Estimates for ideal, clean interfaces

At the ML-estimated r2SCAN+rVV10 level, a film of cubic SrTl(110) on tetragonal CsAgO(110) (remark: this method failed a lab check: work of separation) shows a work of interfacial separation of 0.8 J m-2.
At the ML-estimated r2SCAN+rVV10 level, a film of trigonal TiSe2(0001) on cubic CuAu3(111) shows a work of interfacial separation of 0.9 J m-2.